ML-r2SCAN meta-GGA gives Cr2TiSb (P4/mmm) an imaginary part of the dielectric constant due to interband transitions at 0.5 eV of 28.4.

ML-r²SCAN+rVV10 gives BaMg2As2 (P2/m) a transverse sound velocity of 2.85 km s⁻¹.

ML-r2SCAN meta-GGA predicts that Ba6(BP4O16)(PO4) (I-4c2) has a ΣI_IR of 21650 km/mol.

ML-r2SCAN meta-GGA gives Ta3Ir4Al8 (Pm-3m) a density of states at the Fermi level with spin-orbit coupling of 0.490 per eV per atom.